Estimated by a model fitted to DFT

Compound; Method; Remark; Work of separation [J/m²]
Ir2Si(001) on InTe(111); ML-r²SCAN+rVV10; -; 2.2
TiO(201) on LaMg(110); ML-r²SCAN+rVV10; -; 2
La2BiO2(103) on NbC(100); ML-r²SCAN+rVV10; -; 1.2
I4/mcm Mo2B(101) on P63/mmc Ti(10-10); ML-r²SCAN+rVV10; -; 5.3
hexagonal La(0001) on Th3N4(0001); ML-r²SCAN+rVV10; this method failed a lab check: work of separation; 2
TiC(100) on ZnCr2O4(100); ML-r²SCAN+rVV10; this method failed a lab check: work of separation; 1.8
Cu(111)/β-silicon nitride-structured Si3N4(0001) interface; ML-r²SCAN+rVV10; this method failed its lab check; 1.5
Cr5B3(001) on NbIr3(100); ML-r²SCAN+rVV10; -; 6.6
Na(110) on NiF2(100); ML-r²SCAN+rVV10; this method failed a lab check: work of separation; 0.6
Ba(110) on SrMoO4(112) (scheelite structure); ML-r²SCAN+rVV10; this method failed a lab check: a work of adhesion's change between two substrates; 1
BaSrTi2O6(110) [perovskite (100)] on InGaN2(100) [wurtzite (11-20)]; ML-r²SCAN+rVV10; -; 2.7
LaRu2(100) on ZnGeP2(100); ML-r²SCAN+rVV10; this method failed a lab check: work of separation; 3